Surrogate-model predictions

| compound | functional | remark | result |
|---|---|---|---|
| Pnma IrSi(010) on top of P63mc ZnO(0001)A | estimated r²SCAN+rVV10 | this method failed a lab check: work of separation | work per unit area to separate the interface into two free surfaces 2.77 J m-2 |
| P-3m1 HfTe2(0001) on top of P63/mmc K3Sb(0001) | estimated r²SCAN+rVV10 | this method failed a lab check: work of separation | work per unit area to separate the interface into two free surfaces 0.45 J m-2 |
| Fd-3m ScNi2(100) on top of Pm-3m CoGa(110) | estimated r²SCAN+rVV10 | - | work per unit area to separate the interface into two free surfaces 3.51 J m-2 |
| interface between Ca(111) and B-terminated AlB2(0001) | estimated r²SCAN+rVV10 | this method has passed no lab check, and failed one on pairs that react | reversible work per unit area to separate the interface into two free surfaces 3.09 J m-2 |
| Pnma Ni2Si(101) on top of P4/mmm PdHg(110) | estimated r²SCAN+rVV10 | - | work per unit area to separate the interface into two free surfaces 2.9 J m-2 |
| R-3 YI3(0001) on top of F-43m ZnS(111)B | estimated r²SCAN+rVV10 | - | work per unit area to separate the interface into two free surfaces 0.26 J m-2 |
| interface between Cu(001) and AlN(10−10) | estimated r²SCAN+rVV10 | this method failed its lab check | reversible work per unit area to separate the interface into two free surfaces 2.24 J m-2 |
| Pbam Y4C5(010) on top of Pmc21 AlInN2(010) [wurtzite (10-10)] | estimated r²SCAN+rVV10 | this method failed a lab check: work of separation | work per unit area to separate the interface into two free surfaces 2.29 J m-2 |
| interface between Be(0001) and MgSiN2(100) | estimated r²SCAN+rVV10 | this method failed its lab check | reversible work per unit area to separate the interface into two free surfaces 1.71 J m-2 |
| I4/mcm CuAl2(211) on Fm-3m ScSb(100) | estimated r²SCAN+rVV10 | - | work per unit area to separate the interface into two free surfaces 1.32 J m-2 |
| P63/mmc Tl(10-11) on top of Pmmn RuB2(110) | estimated r²SCAN+rVV10 | - | work per unit area to separate the interface into two free surfaces 1.59 J m-2 |
| I4/mcm CoSn2(100) on top of F-43m GaN(111)A | estimated r²SCAN+rVV10 | this method failed a lab check: work of separation | work per unit area to separate the interface into two free surfaces 2.34 J m-2 |
| P4/mmm MnIr(110) on top of C2/c V2Se9(110) | estimated r²SCAN+rVV10 | this method failed a lab check: work of separation | work per unit area to separate the interface into two free surfaces 2.37 J m-2 |
| P3221 SiO2(10-10) on R-3 MgTiO3(01-12) | estimated r²SCAN+rVV10 | - | work per unit area to separate the interface into two free surfaces 3.85 J m-2 |
| Pnma ZrPtGe(100) on F-43m ZnS(110) | estimated r²SCAN+rVV10 | this method failed a lab check: work of separation | work per unit area to separate the interface into two free surfaces 2.03 J m-2 |
| Cmcm ZrSi2(010) on top of P42/nmc ZrO2(101) | estimated r²SCAN+rVV10 | this method failed a lab check: work of separation | work per unit area to separate the interface into two free surfaces 1.62 J m-2 |